Estimated by a model fitted to DFT

1. monoclinic HfO2, Ag at the Hf position paired with Li at an interstitial site: ML-HSE06 binding energy Eb (energy cost of separating the pair) for Fermi energy at the conduction band edge 1.07 eV